Estimated by a model fitted to DFT

[estimated HSE06] diamond-cubic Ge in Fd-3m, In on Ge's site next to Si on Ge's site: Eb (positive = bound) for In_Ge′ + Si_Ge^{×} -> (In_Ge-Si_Ge)′ = 0 eV
[surrogate HSE06] zircon (ZrSiO4), copper-silicon pair (Cu_Zr–Si_i): Eb (positive = bound) for Cu_Zr′′′ + Si_i^{••} -> (Cu_Zr-Si_i)′ = 4.54 eV
[ML-HSE06] A-type La2O3, bromine-magnesium pair (Br_O–Mg_La): Eb (positive = bound) for Br_O′ + Mg_La′ -> (Br_O-Mg_La)′′ = 0.76 eV
[surrogate HSE06] 4H-SiC in P63mc, B on Si's site next to Bi on Si's site: Eb (positive = bound) for Fermi level at the conduction band minimum = 0 eV
[ML-HSE06] diamond (C), fluorine-tin pair (F_C–Sn_C): Eb (positive = bound) for neutral pair from neutral constituents = 4.18 eV
[ML-predicted HSE06] cubic Y2O3 in Ia-3, cubic, iron-tantalum pair (Fe_Y–Ta_Y): Eb (positive = bound) for Fe_Y′ + Ta_Y^{••} -> (Fe_Y-Ta_Y)^{•} = 0.89 eV
[ML-estimated HSE06] monoclinic ZrO2 in P21/c, Cl on O's site next to P on O's site: Eb (positive = bound) for Fermi level in the middle of the gap = 0.51 eV
[ML-estimated HSE06] corundum (Al2O3), beryllium-lithium pair (Be_Al–Li_Al): Eb (positive = bound) for neutral pair from neutral constituents = 0.93 eV
[estimated HSE06] alpha-quartz SiO2, zinc-zirconium pair (Zn_Si–Zr_Si): Eb (positive = bound) for neutral pair from neutral constituents = 1.02 eV
[ML-estimated HSE06] bixbyite In2O3, indium-yttrium pair (In_O–Y_In): Eb (positive = bound) for In_O^{•} + Y_In^{×} -> (In_O-Y_In)^{•} = 0.26 eV
[ML-predicted HSE06] 2H-WSe2, beryllium-scandium pair (Be_W–Sc_W): Eb (positive = bound) for neutral pair from neutral constituents = 1.22 eV
[ML-HSE06] ordered Hf0.5Zr0.5O2 in Pc, monoclinic, arsenic-tungsten pair (As_Zr–W_Zr), an ordered alloy: Eb (positive = bound) for As_Zr′′′ + W_Zr′′ -> (As_Zr-W_Zr)′′′′′ = -0.22 eV
[estimated HSE06] CuAu-I ordered In0.5Ga0.5As, molybdenum-titanium pair (Mo_In–Ti_Ga), an ordered alloy: Eb (positive = bound) for neutral pair from neutral constituents = 0.04 eV
[ML-estimated HSE06] tetragonal rutile tin dioxide, rhenium dopant on a tin site complexed with a tin monovacancy: Eb (positive = bound) for Re_Sn^{•} + Vac_Sn′ -> (Re_Sn-Vac_Sn)^{×} = 4.12 eV
[estimated HSE06] zinc-blende ZnS in F-43m, cubic, cadmium-copper pair (Cd_Zn–Cu_i): Eb (positive = bound) for Cd_Zn^{×} + Cu_i^{••} -> (Cd_Zn-Cu_i)^{••} = 0.17 eV
[ML-estimated HSE06] wurtzite GaN in P63mc, Se on N's site next to interstitial F: Eb (positive = bound) for Se_N^{•} + F_i^{•} -> (Se_N-F_i)^{••} = -0.33 eV
[ML-estimated HSE06] rutile GeO2 in P42/mnm, Cu on Ge's site next to N on O's site: Eb (positive = bound) for neutral pair from neutral constituents = 1.69 eV
[surrogate HSE06] β-Ga2O3 in C2/m, monoclinic, vacancy-chromium pair (Vac_Ga–Cr_i): Eb (positive = bound) for Vac_Ga′′ + Cr_i^{••} -> (Vac_Ga-Cr_i)^{×} = 4.4 eV
[estimated HSE06] β-Si3N4 in P6_3/m, hexagonal, tantalum-oxygen pair (Ta_Si–O_i): Eb (positive = bound) for Fermi level at the valence band maximum = 0.68 eV
[surrogate HSE06] 2H-MoS2 in P63/mmc, Mg on Mo's site next to P on Mo's site: Eb (positive = bound) for Fermi level at the valence band maximum = 0.86 eV
[estimated HSE06] wurtzite AlN in P63mc, Ga on Al's site next to Si on N's site: Eb (positive = bound) for Fermi level in the middle of the gap = 0.38 eV
[ML-HSE06] rutile TiO2, copper-nitrogen pair (Cu_Ti–N_O): Eb (positive = bound) for Cu_Ti′′ + N_O^{•••} -> (Cu_Ti-N_O)^{•} = 1.51 eV
[ML-estimated HSE06] h-BN, carbon-zirconium pair (C_B–Zr_B): Eb (positive = bound) for C_B^{×} + Zr_B^{•} -> (C_B-Zr_B)^{•} = 0.86 eV
[estimated HSE06] InGaZnO4 in P2/m, monoclinic, defect pair of aluminum incorporated on the zinc sublattice and interstitial vanadium, an ordered alloy: Eb (positive = bound) for neutral pair from neutral constituents = 0.09 eV
[ML-HSE06] monoclinic HfO2 in P21/c, Na on Hf's site next to Y on Hf's site: Eb (positive = bound) for Na_Hf^{•} + Y_Hf^{×} -> (Na_Hf-Y_Hf)^{•} = 0.65 eV
[surrogate HSE06] GaAs, tin-nickel pair (Sn_Ga–Ni_i): Eb (positive = bound) for neutral pair from neutral constituents = 0.04 eV
[surrogate HSE06] ceria (CeO2) in Fm-3m, cubic, chlorine-cobalt pair (Cl_O–Co_i): Eb (positive = bound) for Cl_O^{•} + Co_i^{•} -> (Cl_O-Co_i)^{••} = 0.17 eV
[ML-estimated HSE06] Si, chromium-nitrogen pair (Cr_i–N_i): Eb (positive = bound) for Cr_i^{•} + N_i′ -> (Cr_i-N_i)^{×} = 1.89 eV
[ML-predicted HSE06] cubic Sc2O3 in Ia-3, cubic, titanium-chlorine pair (Ti_Sc–Cl_i): Eb (positive = bound) for Ti_Sc^{×} + Cl_i′ -> (Ti_Sc-Cl_i)′ = 0.61 eV
[ML-predicted HSE06] InP, carbon-strontium pair (C_P–Sr_In): Eb (positive = bound) for neutral pair from neutral constituents = 0.89 eV
[surrogate HSE06] ZnSe, barium-copper pair (Ba_Zn–Cu_Zn): Eb (positive = bound) for neutral pair from neutral constituents = 0.22 eV
[ML-predicted HSE06] ZnO, phosphorus-antimony pair (P_O–Sb_Zn): Eb (positive = bound) for P_O′ + Sb_Zn^{••} -> (P_O-Sb_Zn)^{•} = 1.7 eV